CuK₂Si₂O₆ — ML-estimated band gap: 3.00 eV
Tb₁.₂Dy₁.₈NbO₇ — ML-estimated thermal conductivity: 0.9 W/(m K)
Mg3GaSe4Cl (Pnma) — ML-estimated enthalpy of formation: -1.49 eV/atom
Co2HgSe3 — ML-estimated static dielectric constant: 18